Compound  Space group  Case  Method  Remark  Result
junction between magnesium selenide and HgxCd1−xSe (x = 0.4375), pseudomorphic on Zn0.575Cd0.425Se(001)  -  -  ML-HSE06 with spin–orbit coupling  this method failed a lab check  conduction band step from MgSe to Hg0.4375Cd0.5625Se -1.6 eV
Sr3Mg2Ga12Pd6  P4/mmm, #123  -  ML-DFT-r2SCAN  -  plasma frequency 4.5 eV
Al18S82 glass  -  -  an ML model of a learned potential  -  ρ_mass 2.0 g/cm^3
PdSi64  P-43m, #215  Cl interstitial (Cl_i)  an ML model of the study of a defect (r²SCAN, against HSE06's band edges)  further charges may be stable  defect formation enthalpy at mid-gap E_F under the growth conditions most favourable to the defect 3.3 eV
CsLaSnCl6  P312  -  ML-r²SCAN+rVV10  -  effective mass of holes 16 m0
In0.875Ga0.125As/In0.1875Al0.8125As on AlAs0.4375Sb0.5625(001)  -  -  ML-HSE06 with spin–orbit coupling  this method failed a lab check  conduction band step from In0.875Ga0.125As to In0.1875Al0.8125As 0.9 eV
K2ZrV2O8  P-3, #147  -  ML-DFT-HSE06  -  estimated electronic band gap 5.0 eV
ZrCo2Cu  P4/mmm, #123  -  ML-DFT-r2SCAN  -  bulk modulus K 159 GPa
Si24Se47S  P1, #1  -  ML-DFT-r2SCAN  -  estimated electronic band gap 2.2 eV
largely disordered Pb3Ti/a-HfO2 stack, with 2 interfacial O atoms per nm²  -  -  ML-DFT-r2SCAN  a learned potential made the glass  rigid work of separation 2.0 J m-2
Mg3CoMnO6  C2/c  -  ML-r²SCAN+U  -  ΔE_f -2.4 eV atom⁻¹
orthorhombic silver indium sulfide  -  Mg-on-In substitution (Mg_In)  an ML model of the study of a defect (r²SCAN, against HSE06's band edges)  further charges may be stable  defect formation enthalpy at mid-gap E_F under the growth conditions most favourable to the defect 0.5 eV